Predictions of a model fitted to DFT for materials that may not exist (not simulated directly):

At the ML-r2SCAN level, HfNi2Si2 on ZnSe(110) shows an interfacial energy σ of 1.1 J/m2.